Estimated by a model fitted to DFT

## zinc-blende GaAs (space group F-43m), substitutional strontium impurity at the gallium site next to a substitutional lutetium impurity at the gallium site
ML-predicted hybrid DFT (HSE06) results
remark: shallow levels aren't counted
acceptor level (0/-1) above E_v: 0.16 eV

## zinc-blende InP, iron interstitial next to a substitutional magnesium impurity at the indium site
estimated hybrid DFT (HSE06) results
remark: shallow levels aren't counted
donor level (+1/0) above E_v: 0.57 eV

## 2H-WS2, antisite tungsten on the sulfur sublattice next to a substitutional tin impurity at the tungsten site
ML-estimated hybrid DFT (HSE06) results
remark: shallow levels aren't counted
double acceptor level (-1/-2) above E_v: 0.58 eV

## Si-I, vanadium interstitial next to the chromium interstitial
estimated hybrid DFT (HSE06) results
remark: shallow levels aren't counted
double donor level (+2/+1) above E_v: 0.28 eV

## hexagonal La2O3, substitutional sodium impurity at the lanthanum site next to a substitutional calcium impurity at the lanthanum site
ML-predicted hybrid DFT (HSE06) results
remark: shallow levels aren't counted
transition level (-1/-3) above E_v: 1.37 eV

## ZrHfO4 (space group Pc), hydrogen interstitial next to a substitutional selenium impurity at the oxygen site, ordered alloy structure
ML-hybrid DFT (HSE06) results
remark: shallow levels aren't counted
transition level (+7/+5) above E_v: 0.65 eV

## bixbyite Sc2O3, lithium interstitial next to the chromium interstitial
surrogate hybrid DFT (HSE06) results
remark: shallow levels aren't counted
acceptor level (0/-1) above E_v: 5.34 eV

## rhombohedral AlLaO3, lanthanum self-interstitial next to an oxygen vacancy
ML-predicted hybrid DFT (HSE06) results
remark: shallow levels aren't counted
double donor level (+2/+1) above E_v: 4.72 eV

## zircon-type HfSiO4, substitutional lutetium impurity at the hafnium site next to a substitutional beryllium impurity at the hafnium site
surrogate hybrid DFT (HSE06) results
remark: shallow levels aren't counted
double acceptor level (-1/-2) above E_v: 1.71 eV

## wurtzite GaN (space group P6_3mc), beryllium interstitial next to a nitrogen vacancy
estimated hybrid DFT (HSE06) results
remark: shallow levels aren't counted
transition level (+3/+1) above E_v: 1.56 eV

## beta-Si3N4, nitrogen vacancy next to a substitutional bromine impurity at the nitrogen site
ML-estimated hybrid DFT (HSE06) results
remark: shallow levels aren't counted
transition level (+3/+1) above E_v: 1.39 eV

## HfO2 (space group Pca21), N on O's site next to a vacancy of O
ML-estimated hybrid DFT (HSE06) results
remark: shallow levels aren't counted
donor level (+1/0) above E_v: 4.08 eV

## monoclinic ZrO2, chlorine interstitial next to a substitutional niobium impurity at the zirconium site
ML-predicted hybrid DFT (HSE06) results
remark: shallow levels aren't counted
double donor level (+2/+1) above E_v: 2.17 eV

## 4H-SiC, fluorine interstitial next to a substitutional palladium impurity at the silicon site
surrogate hybrid DFT (HSE06) results
remark: shallow levels aren't counted
double acceptor level (-1/-2) above E_v: 1.86 eV

## ZnGaInO4 (space group P2/m), indium vacancy next to a substitutional germanium impurity at the zinc site, ordered alloy structure
ML-predicted hybrid DFT (HSE06) results
remark: shallow levels aren't counted
acceptor level (0/-1) above E_v: 1.03 eV

## beta-Ga2O3 (space group C2/m), substitutional selenium impurity at the oxygen site next to a substitutional hafnium impurity at the gallium site
ML-predicted hybrid DFT (HSE06) results
remark: shallow levels aren't counted
transition level (+5/+3) above E_v: 0.45 eV

## rutile SnO2 (space group P4_2/mnm), substitutional strontium impurity at the tin site next to a substitutional indium impurity at the tin site
ML-predicted hybrid DFT (HSE06) results
remark: shallow levels aren't counted
double acceptor level (-1/-2) above E_v: 1.45 eV

## 2H-WSe2, vanadium interstitial next to the chlorine interstitial
ML-estimated hybrid DFT (HSE06) results
remark: shallow levels aren't counted
double donor level (+2/+1) above E_v: 0.54 eV

## C-type Y2O3, substitutional tantalum impurity at the yttrium site next to a substitutional aluminum impurity at the yttrium site
ML-estimated hybrid DFT (HSE06) results
remark: shallow levels aren't counted
triple donor level (+3/+2) above E_v: 0.41 eV

## α-quartz SiO2, substitutional tellurium impurity at the oxygen site next to a substitutional rhenium impurity at the silicon site
ML-hybrid DFT (HSE06) results
remark: shallow levels aren't counted
triple donor level (+3/+2) above E_v: 0.94 eV

## bixbyite In2O3 (space group Ia-3), substitutional phosphorus impurity at the indium site next to a substitutional nitrogen impurity at the oxygen site
estimated hybrid DFT (HSE06) results
remark: shallow levels aren't counted
transition level (+5/+4) above E_v: 0.9 eV

## wurtzite AlN (space group P6_3mc), nitrogen self-interstitial next to a substitutional cadmium impurity at the aluminum site
surrogate hybrid DFT (HSE06) results
remark: shallow levels aren't counted
double acceptor level (-1/-2) above E_v: 3.47 eV

## alpha-Al2O3 (space group R-3c), Re on Al's site next to Ti on Al's site
surrogate hybrid DFT (HSE06) results
remark: shallow levels aren't counted
double donor level (+2/+1) above E_v: 3.44 eV

## zinc-blende AlAs (space group F-43m), Mg on Al's site next to interstitial N
estimated hybrid DFT (HSE06) results
remark: shallow levels aren't counted
acceptor level (0/-1) above E_v: 0.93 eV

## cubic diamond (C), chlorine interstitial next to a monovacancy
ML-predicted hybrid DFT (HSE06) results
remark: shallow levels aren't counted
acceptor level (0/-1) above E_v: 2.89 eV

## CuAu-I ordered GaInAs2, substitutional yttrium impurity at the gallium site next to a substitutional fluorine impurity at the arsenic site, ordered alloy structure
ML-hybrid DFT (HSE06) results
remark: shallow levels aren't counted
double donor level (+2/+1) above E_v: 0.38 eV

## zinc-blende ZnS (space group F-43m), Ti on Zn's site next to interstitial Zn
estimated hybrid DFT (HSE06) results
remark: shallow levels aren't counted
triple donor level (+3/+2) above E_v: 0.71 eV

## B4 ZnO, chromium interstitial next to a substitutional chlorine impurity at the oxygen site
ML-predicted hybrid DFT (HSE06) results
remark: shallow levels aren't counted
transition level (+4/+3) above E_v: 0.15 eV

## α-quartz GeO2, substitutional zirconium impurity at the germanium site next to a substitutional aluminum impurity at the germanium site
estimated hybrid DFT (HSE06) results
remark: shallow levels aren't counted
donor level (+1/0) above E_v: 0.67 eV

## zinc-blende ZnSe (space group F-43m), interstitial Ni next to interstitial Ni
ML-predicted hybrid DFT (HSE06) results
remark: shallow levels aren't counted
double donor level (+2/+1) above E_v: 0.68 eV

## 2H-MoS2, substitutional tantalum impurity at the molybdenum site next to a substitutional tantalum impurity at the molybdenum site
surrogate hybrid DFT (HSE06) results
remark: shallow levels aren't counted
double acceptor level (-1/-2) above E_v: 0.36 eV

## zircon-type ZrSiO4, substitutional rhenium impurity at the zirconium site next to a substitutional magnesium impurity at the silicon site
ML-predicted hybrid DFT (HSE06) results
remark: shallow levels aren't counted
double donor level (+2/+1) above E_v: 0.39 eV